Estimated by a model fitted to DFT

When P63/mmc Ru2B3(10-12) on Fm-3m LiF(100) is calculated with ML-estimated r2SCAN+rVV10 (remark: this method failed a lab check: work of separation), the work of separation W_sep is 0.67 J m⁻². When cubic RuAl(100) deposited on orthorhombic ScAlN2(100) [wurtzite (11-20)] is calculated with ML-estimated r2SCAN+rVV10 (remark: this method failed a lab check: work of separation), the work of separation W_sep is 3.12 J m⁻². When P6222 NbGe2(0001) on F-43m GaN(110) is calculated with ML-estimated r2SCAN+rVV10 (remark: this method failed a lab check: work of separation), the work of separation W_sep is 2.05 J m⁻². When cubic Nb3Al2C(100) deposited on cubic NaF(100) is calculated with ML-estimated r2SCAN+rVV10 (remark: this method failed a lab check: work of separation), the work of separation W_sep is 0.85 J m⁻². We ran ML-estimated r2SCAN+rVV10 on monoclinic ScNbO4(11-1) deposited on cubic K2PtCl6(100) and found that its work of separation W_sep is 0.4 J m⁻². We ran ML-estimated r2SCAN+rVV10 on orthorhombic Ti9Se2(010) deposited on CsCl-type TbZn(110) and found that its work of separation W_sep is 2.36 J m⁻². When cubic YPt3(100) deposited on rhombohedral RbHoO2(10-11) is calculated with ML-estimated r2SCAN+rVV10 (remark: this method failed a lab check: work of separation), the work of separation W_sep is 0.77 J m⁻². When P6/mmm BaAg5(0001) on P42/mnm MnO2(101) is calculated with ML-estimated r2SCAN+rVV10 (remark: this method failed a lab check: work of separation), the work of separation W_sep is 2.01 J m⁻². When cubic RhSi(110) deposited on marcasite-type NiSb2(101) is calculated with ML-estimated r2SCAN+rVV10, the work of separation W_sep is 1.72 J m⁻². When orthorhombic CuTe(001) deposited on MAX-phase Ti2AlN(0001) is calculated with ML-estimated r2SCAN+rVV10, the work of separation W_sep is 2.19 J m⁻². We ran ML-estimated r2SCAN+rVV10 on C40 TaGe2(0001) deposited on hexagonal TaB2(10-11) and found that its work of separation W_sep is 3.06 J m⁻². When rhombohedral ZnTiO3(10-14) deposited on tetragonal HfO2(100) is calculated with ML-estimated r2SCAN+rVV10, the work of separation W_sep is 1.83 J m⁻². When cubic CoGa(110) deposited on cubic YPd3(111) is calculated with ML-estimated r2SCAN+rVV10, the work of separation W_sep is 3.05 J m⁻². We ran ML-estimated r2SCAN+rVV10 on Pm-3m YZn(110) on C2/m CuAl(11-2) and found that its work of separation W_sep is 2.81 J m⁻². When bcc Li(110) deposited on orthorhombic BaI2(001) is calculated with ML-estimated r2SCAN+rVV10 (remark: this method failed a lab check: work of separation), the work of separation W_sep is 0.46 J m⁻². When cubic CoSi2(111) deposited on cubic RbCaF3(100) is calculated with ML-estimated r2SCAN+rVV10 (remark: this method failed a lab check: work of separation), the work of separation W_sep is 0.71 J m⁻². When B2 HoRh(110) deposited on 1:2 ordered perovskite Ba3MgNb2O9(11-20) is calculated with ML-estimated r2SCAN+rVV10 (remark: this method failed a lab check: work of separation), the work of separation W_sep is 1.78 J m⁻². We ran ML-estimated r2SCAN+rVV10 on tetragonal Nb5Ge3(110) deposited on cubic Nb3Al2C(110) and found that its work of separation W_sep is 4.17 J m⁻². When orthorhombic Ti3B4(001) deposited on tetragonal Ba2ZrO4(110) is calculated with ML-estimated r2SCAN+rVV10 (remark: this method failed a lab check: work of separation), the work of separation W_sep is 1.24 J m⁻². We ran ML-estimated r2SCAN+rVV10 on bcc W(110) deposited on orthorhombic LaYO3(100) (remark: this method failed a lab check: work of separation) and found that its work of separation W_sep is 1.92 J m⁻². When bcc K(100) deposited on L12 VRh3(100) is calculated with ML-estimated r2SCAN+rVV10, the work of separation W_sep is 1.32 J m⁻². When orthorhombic YGe(111) deposited on trigonal ZrTe2(0001) is calculated with ML-estimated r2SCAN+rVV10, the work of separation W_sep is 0.78 J m⁻². When tetragonal Nb4N5(100) deposited on chalcopyrite CuInTe2(001) is calculated with ML-estimated r2SCAN+rVV10 (remark: this method failed a lab check: work of separation), the work of separation W_sep is 1.48 J m⁻². When orthorhombic CaTiO3(010) deposited on β-NaN3(01-12) is calculated with ML-estimated r2SCAN+rVV10, the work of separation W_sep is 0.72 J m⁻².